# Learned estimates of DFT results for possibly hypothetical materials

crystal  symmetry  method  interband ε2 (3 eV)
ScNbNi2  Fm-3m, cubic  ML-r²SCAN  17
Zn4Ga6Co4Si5Rh6  P4mm, tetragonal  ML-r²SCAN  14
PrP  Fm-3m  ML-r²SCAN+rVV10  9
CdGaBi2  I-42d, tetragonal  ML-r²SCAN+rVV10  12
SrMg4SiPdAu4  P-4m2  ML-r²SCAN  7.3
Ba2SrTi2In3Sn5  P-4m2  ML-r²SCAN  14
YMg4Ni4As7  Cmcm  ML-r²SCAN  13
MgCo4Ti3  R-3m, rhombohedral  ML-r²SCAN  26
Sr3Zn2Sn3  R-3m, rhombohedral  ML-r²SCAN  14
Mo2NiGa5  P-4m2  ML-r²SCAN  18
Fe5Ag3Ge2Pt10  R3m, rhombohedral  ML-r²SCAN  14
SrRhNiIn  I-4m2  ML-r²SCAN  9